Surrogate-model predictions

| Crystal | Case | Method | Association energy for W_In(+3) + Fe_i(+2) → W_In–Fe_i(+5) [eV] |
|---|---|---|---|
| bixbyite In2O3 | W_In-Fe_i pair | surrogate HSE06 | -1.83 |